Estimated by a model fitted to DFT

With surrogate HSE06 hybrid DFT, we obtain for W_{Hf}–C_{O} in m-hafnia a binding energy (positive if bound) for C_{O}[3+] + W_{Hf}[+] -> (C_{O}–W_{Hf})[4+] of 0.51 eV.